Estimated by a model fitted to DFT

crystal  method  remark  result
P63/mmc Co(10-10)/R-3m KLaTe2(01-12) interface  ML-estimated r2SCAN+rVV10  this method failed a lab check: work of separation  work of interfacial separation 1.35 J/m^2
P63mc CdS(0001)B/P-3m1 Ge2Sb2Te5(0001) interface  ML-estimated r2SCAN+rVV10  -  work of interfacial separation 0.34 J/m^2
I4/mcm TlInTe2(110)/P63/mmc LaSeF(10-12) interface  ML-estimated r2SCAN+rVV10  -  work of interfacial separation 0.81 J/m^2
Fm-3m LiF(100)/I-42d CuBS2(103) interface  ML-estimated r2SCAN+rVV10  -  work of interfacial separation 0.29 J/m^2
I4/m Nb5Se4(110)/Fm-3m Rh2P(100) interface  ML-estimated r2SCAN+rVV10  -  work of interfacial separation 2.68 J/m^2
R-3c LaCuO3(11-20) on Pnma CaTiO3(010)  ML-estimated r2SCAN+rVV10  this method failed a lab check: work of separation  work of interfacial separation 1.27 J/m^2
Cmcm HfGe2(010)/R-3m PdCoO2(01-12) interface  ML-estimated r2SCAN+rVV10  -  work of interfacial separation 2.97 J/m^2
Ca(111) on LaGaO3(120) (orthorhombic perovskite structure)  ML-estimated r2SCAN+rVV10  this method failed a lab check: a work of adhesion's change between two substrates  work of separation (WoS) 2.08 J/m^2
C2/m Ta2Te3(20-1)/Im-3m K(110) interface  ML-estimated r2SCAN+rVV10  -  work of interfacial separation 0.84 J/m^2
Pm-3n V3Ge(110)/Pnnm CuSe2(001) interface  ML-estimated r2SCAN+rVV10  -  work of interfacial separation 4.74 J/m^2
I4/mcm Hf2Ge(101)/Pm-3m RuAl(100) interface  ML-estimated r2SCAN+rVV10  -  work of interfacial separation 5.24 J/m^2
Fm-3m Ir2P(110)/P63/mmc TlInS2(10-12) interface  ML-estimated r2SCAN+rVV10  this method failed a lab check: work of separation  work of interfacial separation 1.6 J/m^2
Au(111) on Ni2B(112) (CuAl2 structure)  ML-estimated r2SCAN+rVV10  this method has passed no lab check, and failed one on pairs that react  work of separation (WoS) 3.13 J/m^2
Pm-3n Nb3Au(111) on Pm-3m VTc(111)  ML-estimated r2SCAN+rVV10  -  work of interfacial separation 5.82 J/m^2
R32 Ni3S2(10-11) on Cmcm HfSi2(001)  ML-estimated r2SCAN+rVV10  -  work of interfacial separation 2.02 J/m^2
P63/mmc Ti(0001)/C2/m Zn2V2O7(021) interface  ML-estimated r2SCAN+rVV10  this method failed a lab check: work of separation  work of interfacial separation 4.28 J/m^2
P6/mmm TiB2(10-11)/P42/nmc HfO2(100) interface  ML-estimated r2SCAN+rVV10  this method failed a lab check: work of separation  work of interfacial separation 1.72 J/m^2
P63/mmc Ti(10-11)/Im-3m Na(111) interface  ML-estimated r2SCAN+rVV10  -  work of interfacial separation 1.22 J/m^2
I-42m Cu2HgSiTe4(001)/Fm-3m SrS(100) interface  ML-estimated r2SCAN+rVV10  -  work of interfacial separation 0.64 J/m^2
Pd(001)–X1 oxyorthosilicate-type La2SiO5(100) interface  ML-estimated r2SCAN+rVV10  this method failed a lab check: a work of adhesion's change between two substrates  work of separation (WoS) 1.13 J/m^2
P42/mnm V8N(100)/Fm-3m La(110) interface  ML-estimated r2SCAN+rVV10  -  work of interfacial separation 2.91 J/m^2
I4/mmm HfH2(101) on P6/mmm AlB2(10-11)  ML-estimated r2SCAN+rVV10  -  work of interfacial separation 2.88 J/m^2
P4mm BaTiO3(110)/F-43m BP(110) interface  ML-estimated r2SCAN+rVV10  -  work of interfacial separation 1.39 J/m^2
P-3m1 HfTe2(0001)/R-3m Al4C3(0001) interface  ML-estimated r2SCAN+rVV10  this method failed a lab check: work of separation  work of interfacial separation 0.42 J/m^2
Fm-3m Cu(111)/P-3m1 Pd3P2S8(0001) interface  ML-estimated r2SCAN+rVV10  this method failed a lab check: work of separation  work of interfacial separation 0.57 J/m^2
Fm-3m DyH2(111)/Pnnm Zr2Se(010) interface  ML-estimated r2SCAN+rVV10  -  work of interfacial separation 1.8 J/m^2
P-6m2 MoP(10-10) on Pbcn W2C(010)  ML-estimated r2SCAN+rVV10  -  work of interfacial separation 4.1 J/m^2
Pnma PtSi(101)/P4/mmm CoPt(100) interface  ML-estimated r2SCAN+rVV10  -  work of interfacial separation 3.78 J/m^2
I4/mmm ZrAl3(001)/R-3m RbTmS2(0001) interface  ML-estimated r2SCAN+rVV10  this method failed a lab check: work of separation  work of interfacial separation 0.28 J/m^2
Pnma NiGe(101) on P4/mmm MnPd(110)  ML-estimated r2SCAN+rVV10  -  work of interfacial separation 2.93 J/m^2
P42/mnm RuO2(100)/P6/mmm ThNi2(10-11) interface  ML-estimated r2SCAN+rVV10  -  work of interfacial separation 3.74 J/m^2
Fm-3m Ag(111)/Cmcm ScGe(010) interface  ML-estimated r2SCAN+rVV10  -  work of interfacial separation 1.69 J/m^2